These calculated values have been blurred a little, so none is exact.

For Ca on Hf's site next to S on O's site in monoclinic HfO2 (P21/c), we find the approximate hybrid DFT (HSE06) pairing energy (Fermi energy at mid-gap, positive if bound) to be about 0.99 eV.
Q: What is the approximate r2SCAN+rVV10 unrelaxed work of adhesion for WSe$_2$ monolayer on an IrO$_2$ (110) electrode? A: about 0.3 J/m².
Using approximate DFT (r2SCAN), we find that the energy at the In site in bulk In$_{0.5}$Ga$_{0.5}$P relative to the main interface site for substitutional Cd on the Al, Ga or In site at the In$_{0.5}$Al$_{0.5}$P/In$_{0.5}$Ga$_{0.5}$P(001) heterointerface (1.55·10¹⁴ at./cm²) is about 0.1 eV.
Result for the Mg–F complex ($\mathrm{Mg_{Sc}}$–$\mathrm{F_{O}}$) in cubic scandium sesquioxide (remark: a level of F_O–Mg_Sc(-2) may be missing), approximate hybrid DFT (HSE06) level, pairing energy (Fermi energy at the conduction band edge, positive if bound): about -0.32 eV.
What does approximate hybrid DFT (HSE06) give for the pairing energy (neutral defects, positive if bound) of the Zn–Pt complex ($\mathrm{Zn_{Si}}$–$\mathrm{Pt_{Si}}$) in diamond cubic elemental silicon (Fd$\bar{3}$m)? 1.97 eV.
The table lists the approximate hybrid DFT (HSE06) metastable acceptor ionization energy (0/−) for As at the Ge position in argutite (germanium(IV) oxide) as about 3.38 eV.
For the acceptor ionization energy (0/−) of Te on Si's site next to a vacancy of Si in diamond cubic Si (Fd-3m), approximate hybrid DFT (HSE06) yields about 0.5 eV.
